Estimated by a model fitted to DFT

## polar orthorhombic HfO2, Ru in interstitial configuration [+2]
estimated r2SCAN results
migration barrier: 2.86 eV

## ZnTe in F-43m, Sn_Zn bound to a nearest-neighbour Zn vacancy [-2], zinc-blende
ML-estimated HSE06 results
long-range migration barrier: 1.52 eV